Machine-learning estimates, not calculations

crystal & symmetry & system & method & result \\
\hline
InGaZnO4 & P2/m & B_In-V_Ga complex, an ordered alloy & ML-HSE06 & binding energy for all-neutral constituents 0.5 eV \\
A-type La2O3 & - & nearest-neighbor pair of germanium on the lanthanum site and substitutional gallium on the lanthanum sublattice & ML-estimated HSE06 & charge-conserving binding energy for Ga_La(-2) + Ge_La(-3) → Ga_La–Ge_La(-5) -0.06 eV \\
rock-salt MgO & - & first-neighbour pair formed by a single Mn atom replacing Mg and I on the O sublattice & ML-HSE06 & binding energy (positive if they attract) (I_O(+1) + Mn_Mg(+2) → I_O–Mn_Mg(+3)) -0.23 eV \\
monoclinic HfO2 & P21/c & As on Hf's site next to interstitial vanadium (V, which isn't a vacancy) & ML-HSE06 & E$_{bind}$ (As$_{\mathrm{Hf}}^{•}$ + vanadium$_{\mathrm{i}}^{•}$ → (As$_{\mathrm{Hf}}$-vanadium$_{\mathrm{i}}$)$^{••}$, positive if bound) 1.23 eV \\
4H-SiC & - & B at a C site next to a Mg_Si substitution & estimated HSE06 & complex binding energy for total charge 0 1.4 eV \\
cubic CaF2 & - & W on Ca's site next to interstitial Ni & ML-estimated HSE06 & binding energy of the complex formed via W_Ca(+1) + Ni_i(0) → W_Ca–Ni_i(+1) 0.9 eV \\
alpha-SnO & P4/nmm & substitutional bromine on the oxygen sublattice paired with magnesium in place of one tin atom & ML-estimated HSE06 & reaction energy gain for Br_O(+1) + Mg_Sn(0) → Br_O–Mg_Sn(+1) 0.24 eV \\
2H-WS2 & - & substitutional Ge on the W sublattice next to Lu in place of one W atom & ML-estimated HSE06 & binding energy in the neutral charge state 0.15 eV \\
wurtzite AlN & - & Ca on Al's site next to Mn on Al's site & ML-predicted HSE06 & binding energy evaluated at mid-gap -0.2 eV \\
β-Ga2O3 & - & C_Ga substitutional defect directly beside an interstitial H atom & estimated HSE06 & complex binding energy for total charge 0 1.85 eV \\
zircon-type ZrSiO4 & - & complex of a Ba_Zr substitution and Y substituting for Zr & ML-predicted HSE06 & binding energy (positive if they attract) (Ba_Zr(-1) + Y_Zr(-1) → Ba_Zr–Y_Zr(-2)) -0.17 eV \\
rutile SnO2 & P42/mnm & substitutional Mg on the Sn sublattice next to Mn at a Sn site & ML-predicted HSE06 & complex binding energy for total charge -2 0.26 eV \\
diamond & - & iodine replacing a carbon atom paired with an extra, interstitial hydrogen atom & ML-estimated HSE06 & association energy for I_C(0) + H_i(-1) → I_C–H_i(-1) 1.63 eV \\
monoclinic ZrO2 & - & Mn_Zr-Ti_Zr complex & estimated HSE06 & pair binding energy (Mn_Zr(-2) + Ti_Zr(-1) → Mn_Zr–Ti_Zr(-3)) -0.27 eV \\
zinc-blende GaAs & - & La_Ga-Co_i complex & ML-predicted HSE06 & binding energy for all-neutral constituents 0.15 eV \\
zinc-blende InP & F-43m & Si_In-F_i complex & estimated HSE06 & reaction energy gain for Si_In(+1) + F_i(+1) → Si_In–F_i(+2) 0 eV \\